Rough figures, taken from calculations and perturbed at random

{"compound": "wurtzite GaN", "space_group": "P63mc", "system": "single S atom replacing N as a nearest neighbour of the N monovacancy", "method": "approximate HSE06", "binding energy (positive if they attract) (between neutral defects) [eV]": 0.97}